# Properties predicted by machine learning for materials that may not exist

Compound, Method, Remark, CBO (second layer relative to the first layer) [eV]
"SrTiO3–KNb0.5Sb0.5O3 heterointerface, pseudomorphic on Y0.5Bi0.5GaO3(001)", an ML model of a dielectric-dependent hybrid + spin-orbit coupling, this method failed a lab check, 0.71
"BaGeO3–CaZr0.75Ti0.25O3 heterointerface, pseudomorphic on Sr0.5Pb0.5ZrO3(001)", an ML model of a dielectric-dependent hybrid + spin-orbit coupling, this method failed a lab check, 2.70
"CaSn0.5Ti0.5O3–NaSbO3 heterointerface, pseudomorphic on Ba0.5Ca0.5HfO3(001)", an ML model of a dielectric-dependent hybrid + spin-orbit coupling, this method failed a lab check, -2.34
"K0.5Na0.5TaO3–Ba0.5Pb0.5Zr0.75Ge0.25O3 heterointerface, pseudomorphic on PrScO3(001)", an ML model of a dielectric-dependent hybrid + spin-orbit coupling, this method failed a lab check, 1.21
β-In0.5Ga1.5O3/β-Al0.25Ga1.75O3 on β-AlGaO3(010), an ML model of a dielectric-dependent hybrid + spin-orbit coupling, this method failed a lab check, 0.86
"La0.5Bi0.5Al0.75Sc0.25O3–K0.5Na0.5SbO3 heterointerface, pseudomorphic on LaAl0.75Sc0.25O3(001)", an ML model of a dielectric-dependent hybrid + spin-orbit coupling, this method failed a lab check, -2.51
SrGeO3/SrZr0.75Hf0.25O3 on KTaO3(001), an ML model of a dielectric-dependent hybrid + spin-orbit coupling, this method failed a lab check, 3.31
BaTiO3/BaSn0.25Ge0.75O3 on Ba0.5Sr0.5Zr0.75Sn0.25O3(001), an ML model of a dielectric-dependent hybrid + spin-orbit coupling, this method failed a lab check, -1.61
"PbHfO3–Ba0.5Sr0.5ZrO3 heterointerface, pseudomorphic on La0.5Bi0.5ScO3(001)", an ML model of a dielectric-dependent hybrid + spin-orbit coupling, this method failed a lab check, 1.01
"Ba0.5Sr0.5ZrO3–KNbO3 heterointerface, pseudomorphic on Ba0.5Sr0.5ZrO3(001)", an ML model of a dielectric-dependent hybrid + spin-orbit coupling, this method failed a lab check, -2.20
"β-Al0.25Ga1.75O3–β-Al2O3 heterointerface, pseudomorphic on β-Al1.5In0.25Ga0.25O3(010)", an ML model of a dielectric-dependent hybrid + spin-orbit coupling, this method failed a lab check, 1.87
"KTaO3–NaSbO3 heterointerface, pseudomorphic on SrGeO3(001)", an ML model of a dielectric-dependent hybrid + spin-orbit coupling, this method failed a lab check, -0.64
"PbHf0.5Sn0.5O3–La0.5Bi0.5Al0.25Sc0.75O3 heterointerface, pseudomorphic on PbSnO3(001)", an ML model of a dielectric-dependent hybrid + spin-orbit coupling, this method failed a lab check, 0.17
"LaInO3–NaSbO3 heterointerface, pseudomorphic on SrTiO3(001)", an ML model of a dielectric-dependent hybrid + spin-orbit coupling, this method failed a lab check, -2.75
"Sr0.5Ca0.5TiO3–KTaO3 heterointerface, pseudomorphic on LaGa0.25In0.75O3(001)", an ML model of a dielectric-dependent hybrid + spin-orbit coupling, this method failed a lab check, -0.04
"β-Al1.25In0.5Ga0.25O3–β-Lu0.25Ga1.75O3 heterointerface, pseudomorphic on β-Ga2O3(−201)", an ML model of a dielectric-dependent hybrid + spin-orbit coupling, this method failed a lab check, -0.42